# Approximate values from a learned model for real and hypothetical materials

With ML-HSE06, we obtain for CuCO(SeO3)2 (space group P21/c) an estimated band gap of 3.8 eV.